Machine-learning estimates, not calculations

* trigonal TiTe<sub>2</sub>(0001)/cubic ZnAl<sub>2</sub>O<sub>4</sub>(111) stack: ML-r²SCAN+rVV10 (remark: this method failed a lab check: work of separation) W<sub>sep</sub> 0.81 J/m2
* interface between Bi(0001) and molybdenum disilicide-structured WSi<sub>2</sub>(110): ML-r²SCAN+rVV10 (remark: this method has passed no lab check, and failed one on pairs that react) W<sub>sep</sub> 1.2 J/m2
* monoclinic Nb<sub>2</sub>O<sub>5</sub>(100)/β-K<sub>2</sub>SO<sub>4</sub>(100) stack: ML-r²SCAN+rVV10 W<sub>sep</sub> 0.62 J/m2
* C15 LuIr<sub>2</sub>(111)/B2 YAg(111) stack: ML-r²SCAN+rVV10 W<sub>sep</sub> 4.4 J/m2
* hexagonal SrAgP(10-12)/trigonal HfSe<sub>2</sub>(0001) stack: ML-r²SCAN+rVV10 W<sub>sep</sub> 0.69 J/m2
* orthorhombic Ca<sub>2</sub>SnO<sub>4</sub>(010)/tetragonal PbClF(001) stack: ML-r²SCAN+rVV10 W<sub>sep</sub> 0.68 J/m2
* I4/mcm Zr2Si(101) on P63/mmc Re(10-11): ML-r²SCAN+rVV10 W<sub>sep</sub> 5.18 J/m2
* wurtzite CuI(11-20)/orthorhombic Sr<sub>2</sub>SnS<sub>4</sub>(100) stack: ML-r²SCAN+rVV10 W<sub>sep</sub> 0.31 J/m2
* anti-ThCr2Si2-type Gd<sub>2</sub>BiO<sub>2</sub>(101)/cubic LaZn(110) stack: ML-r²SCAN+rVV10 W<sub>sep</sub> 1.76 J/m2
* rhombohedral HgIn(01-12)/orthorhombic Te<sub>2</sub>SO<sub>7</sub>(110) stack: ML-r²SCAN+rVV10 (remark: this method failed a lab check: work of separation) W<sub>sep</sub> 0.54 J/m2
* hexagonal C(0001)/ε-ZnO<sub>2</sub>H<sub>2</sub>(010) stack: ML-r²SCAN+rVV10 (remark: this method failed a lab check: work of separation) W<sub>sep</sub> 0.32 J/m2
* cubic Co<sub>2</sub>MnSi(211)/tetragonal SnO(001) stack: ML-r²SCAN+rVV10 (remark: this method failed a lab check: work of separation) W<sub>sep</sub> 1.33 J/m2
* cubic Ca(110)/AlB2-type ThNi<sub>2</sub>(0001) stack: ML-r²SCAN+rVV10 W<sub>sep</sub> 2.82 J/m2
* orthorhombic PbZrO<sub>3</sub>(001)/tetragonal BaWO<sub>4</sub>(001) stack: ML-r²SCAN+rVV10 W<sub>sep</sub> 1.45 J/m2
* orthorhombic CaH<sub>2</sub>(011)/perovskite NdScO<sub>3</sub>(001) stack: ML-r²SCAN+rVV10 W<sub>sep</sub> 1.83 J/m2
* rhombohedral Sr<sub>2</sub>NBr(10-14)/trigonal CaZn<sub>2</sub>As<sub>2</sub>(10-11) stack: ML-r²SCAN+rVV10 W<sub>sep</sub> 0.9 J/m2
* interface between Ni(001) and fluorite-structured CeO<sub>2</sub>(111): ML-r²SCAN+rVV10 (remark: this method failed a lab check: a work of adhesion's change between two substrates) W<sub>sep</sub> 2.04 J/m2
* interface between Ag(111) and CrB-structured NbB(111): ML-r²SCAN+rVV10 (remark: this method has passed no lab check, and failed one on pairs that react) W<sub>sep</sub> 2.46 J/m2
* cubic CoGa(111)/β-Ta<sub>2</sub>N(0001) stack: ML-r²SCAN+rVV10 W<sub>sep</sub> 5.26 J/m2
* rhombohedral GeTe(11-20)/tetragonal Li<sub>2</sub>CN<sub>2</sub>(101) stack: ML-r²SCAN+rVV10 W<sub>sep</sub> 0.32 J/m2
* Pnma Ir2Si(001) on Fm-3m Cu(110): ML-r²SCAN+rVV10 W<sub>sep</sub> 3.51 J/m2
* orthorhombic PtF<sub>4</sub>(100)/trigonal HfS<sub>2</sub>(0001) stack: ML-r²SCAN+rVV10 W<sub>sep</sub> 0.23 J/m2
* orthorhombic SrNbO<sub>3</sub>(100)/perovskite Ti<sub>3</sub>AlC(110) stack: ML-r²SCAN+rVV10 W<sub>sep</sub> 2.88 J/m2
* Im-3m Nb(100) on P-3m1 Pr2O2S(01-11): ML-r²SCAN+rVV10 (remark: this method failed a lab check: work of separation) W<sub>sep</sub> 1.67 J/m2
* orthorhombic Pd<sub>3</sub>Te<sub>2</sub>(010)/TiSi<sub>2</sub>(111) (Fddd) stack: ML-r²SCAN+rVV10 W<sub>sep</sub> 2.26 J/m2
* orthorhombic BaI<sub>2</sub>(001)/hexagonal BeO(0001)A stack: ML-r²SCAN+rVV10 W<sub>sep</sub> 0.54 J/m2
* hexagonal Ti(0001)/tetragonal WB(112) stack: ML-r²SCAN+rVV10 W<sub>sep</sub> 5.15 J/m2
* L12 ScRh<sub>3</sub>(100)/orthorhombic Ti<sub>9</sub>Se<sub>2</sub>(010) stack: ML-r²SCAN+rVV10 W<sub>sep</sub> 3.99 J/m2
* interface between Pd(111) and zabuyelite-structured Li<sub>2</sub>CO<sub>3</sub>(001): ML-r²SCAN+rVV10 (remark: this method failed a lab check: a work of adhesion's change between two substrates) W<sub>sep</sub> 0.56 J/m2
* Fd-3m YPt2(110) on Fd-3m HfW2(110): ML-r²SCAN+rVV10 W<sub>sep</sub> 5.06 J/m2
* orthorhombic ScGe(001)/tetragonal Hf<sub>3</sub>Si<sub>2</sub>(110) stack: ML-r²SCAN+rVV10 W<sub>sep</sub> 2.95 J/m2
* β-PbF<sub>2</sub>(111)/TiO<sub>2</sub>(110) (P4<sub>2</sub>/mnm) stack: ML-r²SCAN+rVV10 W<sub>sep</sub> 1.02 J/m2